{"compound": "glassy 71.8Nb2O5–10Al2O3–18.2TiO2 (mol%)", "method": "ML-r2SCAN+rVV10", "remark": "a learned potential made the glass", "gravimetric density [g/cm³]": 4.11}
{"compound": "amorphous Zr52Ni23Lu13Ti12 oxide", "method": "ML-r2SCAN+rVV10", "remark": "a learned potential made the glass", "gravimetric density [g/cm³]": 5.96}
{"compound": "amorphous Zr51N36Cu5W8", "method": "ML-r2SCAN meta-GGA", "remark": "a learned potential made the glass", "gravimetric density [g/cm³]": 7.53}
{"compound": "glassy 55.8HfO2–21.2B2O3–23ZrO2 (mol%)", "method": "ML-r2SCAN+rVV10", "remark": "a learned potential made the glass", "gravimetric density [g/cm³]": 6.53}
{"compound": "glassy As10Si3Se56S31", "method": "ML-r2SCAN+rVV10", "remark": "a learned potential made the glass", "gravimetric density [g/cm³]": 3.50}
{"compound": "glassy 60Ga2O3–40Sc2O3 (mol%)", "method": "ML-r2SCAN+rVV10", "remark": "a learned potential made the glass", "gravimetric density [g/cm³]": 4.64}
{"compound": "glassy Ge48Te21Se31", "method": "ML-r2SCAN+rVV10", "remark": "a learned potential made the glass", "gravimetric density [g/cm³]": 5.08}
{"compound": "glassy 46In2O3–54SiO2 (mol%)", "method": "ML-r2SCAN+rVV10", "remark": "a learned potential made the glass", "gravimetric density [g/cm³]": 5.20}